Estimates for ideal, clean interfaces

P21/m PbTi3O7(001) on P63/mmc InGaO3(0001) / estimated r²SCAN+rVV10 / interface separation energy: 1.09 J m-2
calcium hydride (011)/Ba₂Bi₂O₅ (101̄) interface / estimated r²SCAN+rVV10 / interface separation energy: 0.8 J m-2
tantalum diarsenide (201̄)/RbLaO₂ (101̄4) interface / estimated r²SCAN+rVV10 (remark: this method failed a lab check: work of separation) / interface separation energy: 0.69 J m-2
iridium oxide (110)/pentavanadium trisilicide (100) interface / estimated r²SCAN+rVV10 / interface separation energy: 5.69 J m-2
TaNi₃ (001)/scandium(III) selenide (001) interface / estimated r²SCAN+rVV10 (remark: this method failed a lab check: work of separation) / interface separation energy: 1.59 J m-2
molybdenum monocarbide (101̄0)/scandium monotelluride (101̄3) interface / estimated r²SCAN+rVV10 / interface separation energy: 3.14 J m-2
NdGa₂ (101̄1)/iron (110) interface / estimated r²SCAN+rVV10 / interface separation energy: 3.24 J m-2
R-3m Sr2NI(10-14) on I4/mmm OsAl2(110) / estimated r²SCAN+rVV10 / interface separation energy: 1.16 J m-2
P63/mmc TiSe(10-10) on P3121 BeF2(10-11) / estimated r²SCAN+rVV10 (remark: this method failed a lab check: work of separation) / interface separation energy: 0.82 J m-2
CuPd (110)–hafnium silicate (101) interface / estimated r²SCAN+rVV10 (remark: this method failed a lab check: a work of adhesion's change between two substrates) / work of interfacial separation per unit area: 1.31 J m-2
Na(110) on CaTiO3(001) (orthorhombic perovskite structure) / estimated r²SCAN+rVV10 (remark: this method failed a lab check: a work of adhesion's change between two substrates) / work of interfacial separation per unit area: 0.69 J m-2
TiGa₃ (101)/scandium diboride (0001) interface / estimated r²SCAN+rVV10 / interface separation energy: 4.16 J m-2
Fm-3m TaC(100) on F-43m GaSb(100) / estimated r²SCAN+rVV10 (remark: this method failed a lab check: work of separation) / interface separation energy: 1.27 J m-2
K₃OI (100)/BiGaO₃ (001) interface / estimated r²SCAN+rVV10 / interface separation energy: 1.49 J m-2
Pm-3m Pd3Sn(110) on Pm-3m ZrRu(110) / estimated r²SCAN+rVV10 / interface separation energy: 3.73 J m-2
SmRh (110)/trigonal silica (101̄0) interface / estimated r²SCAN+rVV10 (remark: this method failed a lab check: work of separation) / interface separation energy: 3.16 J m-2
Fm-3m Co2FeAl(111) on P63/mmc Ti2GaC(0001) / estimated r²SCAN+rVV10 / interface separation energy: 4.67 J m-2
Pbcn V2C(110) on P4/mbm RbAlF4(001) / estimated r²SCAN+rVV10 (remark: this method failed a lab check: work of separation) / interface separation energy: 0.5 J m-2
nickel monoaluminide (110)/K₂HgO₂ (001) interface / estimated r²SCAN+rVV10 (remark: this method failed a lab check: work of separation) / interface separation energy: 0.5 J m-2
Pm-3m SmRh(110) on R-3m Pt3Te4(0001) / estimated r²SCAN+rVV10 / interface separation energy: 1.76 J m-2
Co₂MnGa (110)/Ti₈Se₃ (001) interface / estimated r²SCAN+rVV10 / interface separation energy: 3.32 J m-2
Nb₂AlC (0001)/calcium sulfide (100) interface / estimated r²SCAN+rVV10 (remark: this method failed a lab check: work of separation) / interface separation energy: 1.4 J m-2
Cu₃Al (001)/copper (111) interface / estimated r²SCAN+rVV10 / interface separation energy: 3.34 J m-2
tungsten (110)–divanadium carbide (110) interface / estimated r²SCAN+rVV10 (remark: this method has passed no lab check, and failed one on pairs that react) / work of interfacial separation per unit area: 4.79 J m-2